# Properties predicted by machine learning

| formula | space group | method | resistivity–mean free path product along the best axis [×10⁻¹⁶ Ω m²] |
|---|---|---|---|
| tetragonal P6Ir20Pd2O11 | I4/mmm, tetragonal | ML-r²SCAN | 14.1 |
| ScTa4S8 | P63/mmc | ML-r2SCAN+rVV10 | 29.4 |
| monoclinic Ti6V6SiGe4Au | P2, monoclinic | ML-r²SCAN | 22.6 |
| orthorhombic La7Ir2Sn3 | Cmmm, orthorhombic | ML-r²SCAN | 23.5 |
| tetragonal Sr8Rh3NbO16 | I-42m, tetragonal | ML-r²SCAN | 28.7 |
| CoPd2CuGe2 | Pmn21 | ML-r²SCAN | 20.7 |
| orthorhombic VW2Mo | Immm, orthorhombic | ML-r²SCAN | 8.6 |
| Ca5Sb3S | I4/mcm | ML-r2SCAN+rVV10 | 42.5 |